ML-DFT (r2SCAN) gives NbCaSi [Pnma] a bulk resistivity at room temperature of 69 μΩ·cm. ML-DFT (r2SCAN) gives a neutral Te vacancy in Pd5Te4 [C2] (Te-rich) an E_f of 1.7 eV. ML-r2SCAN+U gives Ca₂SeO₃F₂ [Pnma] (at T = 300 K) an isotope-pure lattice thermal conductivity (LTC) of 2.7 W/mK. an ML model of the study of adsorption in HSE06+D4 (starting from r2SCAN+rVV10's structures) gives the TlBiSe₃(001) surface [Pnma] an energy of adsorption of H₂O from the D4-corrected HSE06 hybrid functional of -0.3 eV. ML-DFT (r2SCAN) predicts that the (10-1) surface of YCuGa [C2/m] has a surface formation energy of 1.3 J m-2. ML-r2SCAN+rVV10 predicts that glassy As₂₉Al₅₀Se₂₁ (remark: a learned potential made the glass) has a formation energy of -0.5 eV atom⁻¹. ML-DFT (r2SCAN) predicts that melt-quenched amorphous Ni₈₂Si₉Ba₉ (remark: a learned potential made the glass) has a gravimetric density of 7.7 g cm⁻³. ML-r2SCAN+rVV10 with HSE06 band edges predicts that orthorhombic PtSi(100) on tetragonal SnO₂(100) (remark: this method failed a lab check) has a φBn of -0.3 eV. ML-DFT (r2SCAN) gives Ga and O on each other's sites in Ga₂GeO₅ [C2/c] (charge: 0) an antisite pair formation energy (nearby sites) of 10.3 eV. ML-DFT (r2SCAN) predicts that Co₁₂Mg₂P₇ [P4̄2m] has an estimated energy band gap of 0.0 eV. ML-DFT (r2SCAN) predicts that Ba2In8AsP7 [R-3m] has a ΔEf of -0.6 eV atom⁻¹. ML-DFT (r2SCAN) predicts that CaCs₂GeO₄ [I4̄] has a static εr of 10. an ML model of a dielectric-dependent hybrid with spin–orbit coupling gives the Na₀.₅K₀.₅TaO₃–PbTiO₃ heterointerface (substrate: LaAl₀.₇₅Ga₀.₂₅O₃(001)) (remark: this method failed a lab check) a ΔEv (K₀.₅Na₀.₅TaO₃ relative to PbTiO₃) of -1.5 eV. ML-r2SCAN+rVV10 predicts that glassy 76.8HfO₂-13Al₂O₃-10.2SiO₂ (mol%) (remark: a learned potential made the glass) has an elastic modulus of 144 GPa. ML-DFT (r2SCAN) predicts that the (211) surface of ScHfPdAu [F-43m] has a vacuum work function of 3.6 eV. ML-r2SCANh predicts that MoSnInZnTlO₉ [Pbcn] has a static εr of 24. ML-r2SCAN+rVV10 predicts that the SbSe₂O₅(OH) homobilayer (remark: this method failed a lab check) has a separation work of 0.30 J m-2. ML-DFT (r2SCAN) gives the AlZnAgY(311) surface [F4̄3m] a vacuum work function of 3.6 eV. ML-DFT (r2SCAN) predicts that PdSr₄O₆ [R3̄c] (at T = 300 K) has an isotope-pure lattice thermal conductivity (LTC) of 4 W/mK. ML-DFT (r2SCAN) gives Th₃K₂OF₁₂ [R3̄m] a static εr of 10. ML-rev-vdW-DF2 gives GaF₃ [R3m] a ΔEf of -2.7 eV atom⁻¹. ML-DFT (r2SCAN) predicts that the Ir₃NiTi₄(112) surface [I4/mmm] has a surface formation energy of 2.1 J m-2. ML-DFT-PBEsol gives FeReWB₆ [Pnma] an estimated energy band gap of 0.0 eV. ML-DFT (r2SCAN) gives Zn₄PbSiTeO₁₀ [R3m] a mh of 3 m_e. ML-r2SCAN and r2SCAN+rVV10 predicts that AlScY₂S₆ [R3] has an optical dielectric constant of 6.5. ML-r2SCAN+rVV10 with HSE06 band edges predicts that rhombohedral RbSmS₂(101̄4)/trigonal BaMg₂Bi₂(101̄1) (remark: 4f levels left out) has a ΔEv (RbSmS₂ relative to BaMg₂Bi₂) of -2.6 eV. ML-DFT (r2SCAN) predicts that La₄Y₆Ge₁₇Rh₃ [P6₃mc] has a plasma frequency of 2.0 eV. ML-DFT-PBEsol predicts that the La₃Te₂(101̄1) surface [R3̄] has a vacuum work function of 2.8 eV. ML-DFT (r2SCAN) gives a dilute Al solute in Re [P63/mmc] an E_sol relative to the pure solute element of -0.2 eV. ML-DFT (r2SCAN) gives MgMn₄Fe₅ [P4/mmm] an incompressibility of 106 GPa. ML-DFT (r2SCAN) gives YLi(SO4)2 [P21/m] a mh of 6 m_e. ML-r2SCAN+rVV10 gives Al₂CuLiS₄ [Pc] a Tr(κL)/3 of the isotopically pure material at 300 K (BTE, r2SCAN functional) of 7 W/mK.